As a reference point, CsCdPSe4 has an ML-estimated band gap of 3.11 eV.